Neural-network predictions for materials that may not exist (not calculations):

ML-r2SCAN+rVV10 gives Al2O3-HfO2-Y2O3 glass (molar ratio 29.9:50.7:19.4) (remark: a learned potential made the glass) a density of 6.2 g/cm³.